These calculated values have been blurred a little, so none is exact.

Q: What is the approximate r2SCAN (Ansatz, on a learned potential's structure, mesh ang: 32) segregation energy per defect for a 2-fold supercell of the Mo Σ13(134) CSL boundary with a compressed-site monovacancy? A: -0.46 eV.
[approximate r2SCAN] The segregation energy per defect for a Σ17(410) grain boundary in Cu with S for its tight atom is -1.23 eV.
The approximate LDA (VASP, on a learned potential's structure, mesh ang: 32) functional places the segregation energy per defect for a Σ3 (111) twin boundary in copper with sulfur replacing the host atom at one spacious site per 4 boundary unit cells at about 0.22 eV.
The approximate r2SCAN data give the segregation energy per defect for a Σ5(210) grain boundary in Cu with S for its tight atom as about -1.1 eV.
The approximate r2SCAN prediction for the segregation energy per defect of the O-decorated Σ3(111) GB in Mo (interstitial position 1) is -2.4 eV.
We report the approximate r2SCAN (VASP, on a learned potential's structure, grain ang: 14, mesh ang: 32, relaxed ang: 10) segregation energy per defect for the Σ5(210) GB of Ir with the loose-site Ir atom replaced by S as about -2.43 eV.
The approximate r2SCAN (Ansatz, on a learned potential's structure, mesh ang: 45) functional places the segregation energy per defect for a (11-23) GB in Ru (configuration 2) with the two Ru atoms at the expanded and compressed sites removed at -1.87 eV.
Approximate LDA (VASP, on a learned potential's structure, mesh ang: 32) puts the segregation energy per defect for the C-decorated (10-13) grain boundary of Ru (interstitial site no. 1) at -1.09 eV.
Approximate r2SCAN (VASP, on a learned potential's structure, coarse mesh) | a Σ7 twist (0001) grain boundary in Ru with O in hole 1 and S for its roomy atom | segregation energy per defect | -1.81 eV
We consider the C-decorated (11-24) grain boundary of Ru (interstitial site no. 3), for which the approximate r2SCAN (Ansatz, on a learned potential's structure, mesh ang: 32) segregation energy per defect is -0.44 eV.
The short answer is that the approximate r2SCAN segregation energy per defect for a Σ19(331) grain boundary in Cu, second form, with O in hole 2 is about -0.94 eV.
Note that the approximate LDA (VASP, mesh ang: 32) segregation energy per defect for a Σ27(115) Co GB with O_i in cavity 1 is -0.29 eV.
System: the Mo Σ11(332) grain boundary with S at interstitial site 2; functional: approximate HSE06 (Ansatz, on a learned potential's structure, mesh ang: 32); segregation energy per defect: -3.27 eV.
Result for a Σ27(115) grain boundary in Cu with S for its tight atom, approximate LDA (Quantum ESPRESSO, on a learned potential's structure) level, segregation energy per defect: 0.10 eV.
Turning to a (10-11) grain boundary in Ru with O in hole 2 and O in hole 3 and O for its tight atom, in a 4-fold cell, the approximate r2SCAN segregation energy per defect amounts to about -1.08 eV.
The approximate LDA (VASP, on a learned potential's structure, mesh ang: 32) value of the segregation energy per defect for a Σ13(134) grain boundary in Mo with vacancies at both the loose site and the tight site is about -2.45 eV.
The short answer is that the approximate r2SCAN (Ansatz, on a learned potential's structure, coarse mesh) segregation energy per defect for a Σ9(221) Ir grain boundary with the atom at the expanded site removed is about -1.51 eV.
